Neural-network predictions:

Calculations on a-GaGeTe (atomic ratio Ga:Ge:Te = 24:27:49) with ML-r2SCAN+rVV10 (remark: a learned potential made the glass) yield a volumetric mass density of 5.37 g/cm3.
Calculations on amorphous Ge59Mo41 oxide with ML-r2SCAN+rVV10 (remark: a learned potential made the glass) yield a volumetric mass density of 4.07 g/cm3.
Calculations on a-FeTaP (atomic ratio Fe:Ta:P = 41:13:46) with ML-DFT (r2SCAN) (remark: a learned potential made the glass) yield a volumetric mass density of 7.74 g/cm3.
With ML-r2SCAN+rVV10, we obtain for a-Al–Hf–Zr–O–N (24.3 at.% Al, 10.4 at.% Hf, 5.2 at.% Zr, 45.1 at.% O and 15 at.% N) (remark: a learned potential made the glass) a volumetric mass density of 5.56 g/cm3.
Calculations on a-Ta–W–O (25.4 at.% Ta, 2.8 at.% W and 71.8 at.% O) with ML-r2SCAN+rVV10 (remark: a learned potential made the glass) yield a volumetric mass density of 7.22 g/cm3.
With ML-DFT (r2SCAN), we obtain for a-FeB (remark: a learned potential made the glass) a volumetric mass density of 6.59 g/cm3.
Calculations on a-MgAgTe (atomic ratio Mg:Ag:Te = 32:20:48) with ML-r2SCAN+rVV10 (remark: a learned potential made the glass) yield a volumetric mass density of 5.34 g/cm3.
With ML-r2SCAN+rVV10, we obtain for a-Zn17.2Sn17.2In5.6O60 (remark: a learned potential made the glass) a volumetric mass density of 6.35 g/cm3.
Calculations on amorphous Zn63Al16Sn13Ga8 oxide with ML-r2SCAN+rVV10 (remark: a learned potential made the glass) yield a volumetric mass density of 5.33 g/cm3.
With ML-r2SCAN+rVV10, we obtain for a-Sr–Al–O (44.5 at.% Sr, 4.4 at.% Al and 51.1 at.% O) (remark: a learned potential made the glass) a volumetric mass density of 4.34 g/cm3.
Calculations on amorphous Fe71P9Mo12C8 with ML-DFT (r2SCAN) (remark: a learned potential made the glass) yield a volumetric mass density of 7.67 g/cm3.
Calculations on Fe9Nb metallic glass with ML-DFT (r2SCAN) (remark: a learned potential made the glass) yield a volumetric mass density of 7.82 g/cm3.
With ML-r2SCAN+rVV10, we obtain for a-Nb–Hf–La–O (19.8 at.% Nb, 5.9 at.% Hf, 5.3 at.% La and 69.1 at.% O) (remark: a learned potential made the glass) a volumetric mass density of 5.58 g/cm3.
Calculations on a-Si–Zr–O–N (31.8 at.% Si, 6.1 at.% Zr, 34.8 at.% O and 27.3 at.% N) with ML-r2SCAN+rVV10 (remark: a learned potential made the glass) yield a volumetric mass density of 3.16 g/cm3.
Calculations on a-MgSbSe (atomic ratio Mg:Sb:Se = 21:19:60) with ML-r2SCAN+rVV10 (remark: a learned potential made the glass) yield a volumetric mass density of 4.66 g/cm3.
Calculations on a-AuScB (atomic ratio Au:Sc:B = 21:10:69) with ML-DFT (r2SCAN) (remark: a learned potential made the glass) yield a volumetric mass density of 8.70 g/cm3.
Calculations on CoAlBP metallic glass (atomic ratio Co:Al:B:P = 66:6:25:3) with ML-DFT (r2SCAN) (remark: a learned potential made the glass) yield a volumetric mass density of 7.67 g/cm3.
Calculations on a-As3P2Se5 with ML-r2SCAN+rVV10 (remark: a learned potential made the glass) yield a volumetric mass density of 4.09 g/cm3.
Calculations on a-AsSbTe (atomic ratio As:Sb:Te = 19:36:45) with ML-r2SCAN+rVV10 (remark: a learned potential made the glass) yield a volumetric mass density of 5.78 g/cm3.
With ML-r2SCAN+rVV10, we obtain for a-Al–Sr–Si–O (28.1 at.% Al, 6.4 at.% Sr, 5.6 at.% Si and 59.8 at.% O) (remark: a learned potential made the glass) a volumetric mass density of 3.20 g/cm3.
With ML-r2SCAN+rVV10, we obtain for amorphous As20Ge18Te49Se13 (remark: a learned potential made the glass) a volumetric mass density of 5.13 g/cm3.
With ML-r2SCAN+rVV10, we obtain for a-InGeTe (atomic ratio In:Ge:Te = 35:31:34) (remark: a learned potential made the glass) a volumetric mass density of 5.90 g/cm3.
With ML-r2SCAN+rVV10, we obtain for amorphous In53Ga27Sn20 oxide (remark: a learned potential made the glass) a volumetric mass density of 6.46 g/cm3.
Calculations on a-Ti–Zr–O (24 at.% Ti, 9.3 at.% Zr and 66.7 at.% O) with ML-r2SCAN+rVV10 (remark: a learned potential made the glass) yield a volumetric mass density of 4.42 g/cm3.
With ML-r2SCAN+rVV10, we obtain for amorphous B58Sn42 oxynitride with 42% N (remark: a learned potential made the glass) a volumetric mass density of 4.28 g/cm3.
With ML-r2SCAN+rVV10, we obtain for a-Zr–B–Ta–O–N (20.2 at.% Zr, 7.2 at.% B, 6.9 at.% Ta, 60.5 at.% O and 5.3 at.% N) (remark: a learned potential made the glass) a volumetric mass density of 5.65 g/cm3.
Calculations on a-Sr–Pb–Al–Mg–O–N (39.3 at.% Sr, 13.5 at.% Pb, 4.1 at.% Al, 1.8 at.% Mg, 2.5 at.% O and 38.8 at.% N) with ML-r2SCAN+rVV10 (remark: a learned potential made the glass) yield a volumetric mass density of 5.15 g/cm3.
With ML-r2SCAN+rVV10, we obtain for a-GeAsTe (atomic ratio Ge:As:Te = 43:21:36) (remark: a learned potential made the glass) a volumetric mass density of 5.34 g/cm3.
With ML-r2SCAN+rVV10, we obtain for amorphous Sn71S19Si10 oxide (remark: a learned potential made the glass) a volumetric mass density of 5.26 g/cm3.
With ML-r2SCAN+rVV10, we obtain for amorphous Ta56Hf28Zr16 oxide (remark: a learned potential made the glass) a volumetric mass density of 7.85 g/cm3.
Calculations on amorphous Zr67Zn25Al8 oxide with ML-r2SCAN+rVV10 (remark: a learned potential made the glass) yield a volumetric mass density of 5.37 g/cm3.
With ML-r2SCAN+rVV10, we obtain for a-Zr–Ti–Al–O–N (31.8 at.% Zr, 4.7 at.% Ti, 2.3 at.% Al, 30.6 at.% O and 30.6 at.% N) (remark: a learned potential made the glass) a volumetric mass density of 5.35 g/cm3.